These calculated values have been blurred a little, so none is exact.

Method: approximate hybrid DFT (HSE06); property: metastable E(-/2-) - E_VBM; structure: a nearest-neighbor Sc_Hf–La_Hf pair in orthorhombic HfO2 (Pca21); value: 0.61 eV.
Question: For a nearest-neighbor Mn_Ga–F_N pair in GaN, what is the binding energy of the complex (> 0 is attractive) for neutral defects in approximate hybrid DFT (HSE06)? Answer: about 2.02 eV.
Within the approximate DFT (r2SCAN) approximation, the ΔE for solute transfer (bulk GaAs → bulk In0.5Ga0.5P) for F as an interstitial at the interface of In0.5Ga0.5P on GaAs(001) (1.56×10¹⁴ per cm²) takes the value -0.10 eV.
The approximate DFT (r2SCAN) E(solute at interface) − E(solute in bulk GaAs) for H as an interstitial at the interface of In0.25Ga0.75As on GaAs(001) (1.56×10¹⁴ per cm²) is -0.10 eV.
Here the ΔE_v (film relative to the substrate) for the As2Te3 (100) [C2/m]/LaBO3 (100) [Pnma] heterojunction is given by approximate r2SCAN+rVV10 with HSE06 band edges as about 1.8 eV.
With exchange and correlation described by approximate DFT (r2SCAN), the maximum saddle-point energy of jumps in which the solute moves for vacancy-assisted diffusion of substitutional Sc on La sites in hexagonal La2O3 (P-3m1, -3 charge state) is about 1.7 eV.
[approximate HSE06 with spin–orbit coupling] The ΔE_v (first layer relative to the second layer) for the GaAs0.5625P0.4375/In0.375Ga0.625P heterojunction on GaAs(001) is about 0.42 eV.
Applied to a Σ19(116) boundary in copper with the atom at its large-volume site removed, approximate LDA (VASP, on a learned potential's structure, mesh ang: 32) gives the E_seg per defect as -0.44 eV.
For the binding energy of the complex (> 0 is attractive) for E_F = E_v + E_g/2 for a nearest-neighbor Li_i–Ga_As pair in GaAs, the approximate hybrid DFT (HSE06) value is about 0.80 eV.
Property: metastable E_CBM - E(0/-); system: a nearest-neighbor V_Ga–Si_Ga pair in beta-Ga2O3 (remark: Si_Ga–v_Ga can rearrange into a lower defect); approximate hybrid DFT (HSE06) value: 2.4 eV.
The predicted E_seg,min for Re in Ni at 450 K, using approximate DFT (r2SCAN), is about -0.2 eV.
For interstitial H diffusion in ordered crystalline InGaZnO4 (P2/m, +1 charge state), the upper limit of the migration energy within the (0 0 1) plane expected from approximate DFT (r2SCAN) is about 0.2 eV.
Using approximate r2SCAN+rVV10 with HSE06 band edges, we find that the ΔE_c (film relative to the substrate) for the HfO2 (111) [Fm-3m]/Li2CeP2 (0001) [P-3m1] heterojunction is about 0.83 eV.
System: the TiO2 (100) [P42/mnm]/AlAs (100) [F-43m] heterojunction; functional: approximate r2SCAN+rVV10 with HSE06 band edges; ΔE_c (film relative to the substrate): -1.1 eV.
[approximate hybrid DFT (HSE06)] The binding energy of the complex (> 0 is attractive) for neutral defects for a nearest-neighbor V_O–Ga_Al pair in theta-Al2O3 is 2.1 eV.
The approximate DFT (r2SCAN) data give the lowest obtained energy ΔE_min at 3.86 Å defect spacing and charge 0, measured from the closest-pair configuration for a nearest-neighbor Zn_Al–Cl_O pair in corundum (Al2O3) as 0.38 eV.
Turning to Sb substituting for Ge or Si at the Ge/Si(110) heterointerface (incorporated dose: 1.59x10^14 at/cm2), the approximate DFT (r2SCAN) interface segregation energy E_seg with respect to bulk Ge amounts to about 0.01 eV.
The approximate hybrid DFT (HSE06) value of the binding energy of the complex (> 0 is attractive) for neutral defects for a vacancy of O next to a vacancy of O in bixbyite In2O3 (Ia-3) is about 0.85 eV.
